# A fitted model's guesses for known or invented materials

We ran ML-DFT (r2SCAN) on tetragonal Sc5Zn2CoCu2Pt2 in P4/mmm and found that its estimated band gap is 0.0 eV.

We ran ML-DFT (r2SCAN) on triclinic Ba4Si3GeB8S24 in P1 and found that its estimated band gap is 2.6 eV.